Estimates for ideal, clean interfaces

Q: What does ML-estimated r²SCAN+rVV10 give for a cubic TiIr₃(111)/tetragonal YSi₂(001) junction?
A: The separation work is 4.15 J/m2.